In place of calculations or measurements, all entries below give a machine-learned model's estimate of what the named method would yield. Some random noise has been added.

ML-predicted hybrid DFT (HSE06) | a pair made of a Li-on-Sn substitution and a Ni-on-Sn substitution (Li$_{\mathrm{Sn}}$–Ni$_{\mathrm{Sn}}$) in cassiterite (SnO$_2$) | binding energy (positive if they attract) (between neutral defects) | about 0.8 eV
Within ML-predicted hybrid DFT (HSE06), the pair binding energy (energy released on pairing) for neutral defects for the Ag-Te pair (Agᵢ–Te_{O}) in ferroelectric orthorhombic hafnium dioxide comes to 0.5 eV.
This section concerns 1L-WS2 containing the Ta adatom and the Se-on-S substitution as nearest neighbours, whose binding energy (separated minus paired, all defects neutral) in ML-predicted hybrid DFT (HSE06) is -1.35 eV.
Based on ML-predicted hybrid DFT (HSE06), the binding energy of the complex for neutral defects (positive = bound) for a complex of a ruthenium interstitial and a copper interstitial in monoclinic HfO2 is estimated at 0.1 eV.
According to ML-predicted hybrid DFT (HSE06), the neutral-pair binding energy (positive when the pair is more stable than its separate neutral parts) for O at a site normally held by Se and an empty Se lattice site side by side in 1L-MoSe2 equals 0.58 eV.
Turning to the Ru adatom in the first coordination shell of one Cr atom adsorbed on the sheet in 1L-WS2, the ML-predicted hybrid DFT (HSE06) pair binding energy (energy of the isolated neutral defects minus that of the neutral pair) amounts to about 2.5 eV.
If ML-predicted hybrid DFT (HSE06) is used for the Re_Ga–Ag_i complex in zinc-blende GaSb, the resulting binding energy (positive if they attract) (between neutral defects) is 0.7 eV.
The ML-predicted hybrid DFT (HSE06) data give the E_bind (neutral defects, positive = bound) for the complex formed by an In substitutional on Al and a Si substitutional on O in rhombohedral AlLaO3 (R-3c) as -0.23 eV.
Modelling the Ag-Sb pair (Agᵢ–Sb_O) in Si₂N₂O (Cmc2₁) with ML-predicted hybrid DFT (HSE06), one finds that the pairing energy for neutral pair from neutral constituents (energy released on pairing) is 3.5 eV.
Turning to the Ba_In-Te_P associate in zinc-blende indium(III) phosphide (F4̄3m), the ML-predicted hybrid DFT (HSE06) binding energy (> 0 is attractive) for neutral pair from neutral constituents amounts to about 1.9 eV.
Q: What is the ML-predicted hybrid DFT (HSE06) binding energy (positive if they attract) (between neutral defects) for the N_{O}–Oᵢ pair in cubic yttrium oxide? A: 1.7 eV.
The ML-predicted hybrid DFT (HSE06) result for the pair binding energy (> 0 is attractive) for neutral pair from neutral constituents of an oxygen-site vacancy next to a titanium interstitial in anatase titanium dioxide is about -0.22 eV.
The pairing energy for neutral pair from neutral constituents (positive = bound) obtained with ML-predicted hybrid DFT (HSE06) for a complex of Te incorporated on the C sublattice and an interstitial Ni atom (Te_C–Ni_i) in 4H-silicon carbide (#186) is -0.08 eV.
When Ga on Ge's site next to interstitial Ti in alpha-quartz GeO2 (P3121) is treated with ML-predicted hybrid DFT (HSE06), the binding energy (positive if they attract) (between neutral defects) is 4.3 eV.
For a system consisting of Sb on Al's site next to Se on O's site in theta-Al2O3 (C2/m), the ML-predicted hybrid DFT (HSE06) binding energy (positive if they attract) (between neutral defects) is -0.3 eV.
According to ML-predicted hybrid DFT (HSE06), the pairing energy for neutral defects (isolated defects minus complex) for a Zr interstitial paired with vanadium at the In position in ZB InP equals about 1.51 eV.
The binding energy of the complex (positive = bound) for neutral defects for Sr on B's site next to interstitial C in h-BN (P63/mmc), according to ML-predicted hybrid DFT (HSE06), is about 4.3 eV.
If ML-predicted hybrid DFT (HSE06) is used for the (V(Hf)–H(O)) defect complex in ZrHfO4 (Pc, No. 7, an ordered alloy), the resulting Eb (neutral defects, energy released on pairing) is 4.1 eV.
